Surrogate-model predictions for materials that may not exist (not calculations).

[ML-r2SCAN] V6FeGa(1 1 1) slab (Pm-3): vacuum work function = 3.91 eV
[ML-r2SCAN] ScNb8N8(0 1 0) slab (Pnna): vacuum work function = 3.16 eV
[ML-r2SCAN] Y2RhSi3 (P6/mmm), (10-10) surface: vacuum work function = 2.92 eV
[ML-r2SCAN] KMg4Ga6(1 0 5) slab (I4/mmm): vacuum work function = 3.41 eV
[ML-r2SCAN] MgZr3Ru2(1 0 2) slab (P4/mmm): vacuum work function = 3.82 eV
[ML-r2SCAN] Li2PtB(1 1 0) slab (F-43m): vacuum work function = 3.51 eV
[ML-r2SCAN+rVV10] Ca3Ag4As4 (Immm), (100) surface: vacuum work function = 4.05 eV
[ML-r2SCAN] Pd2NiPt3 (P-62m), (10-10) surface: vacuum work function = 5.15 eV